Properties predicted by machine learning for real and hypothetical materials (not calculations)

With ML-r2SCAN+rVV10, we obtain for amorphous W0.36Te0.27S0.37 (remark: a learned potential made the glass) a mass per unit volume of 7.94 g/cm3.